Estimates, from a fitted model

Working with CHg₅N₂GeBr₃? Remember its ML-estimated electron work function is 5.32 eV. At room temperature the ML-estimated work function of NaS₀.₁₈₇O₁.₆₈₃ is approximately 3.6 eV. Re: ML-estimated work function of W0.9Ir0.1C1.007
It's 3.2 eV.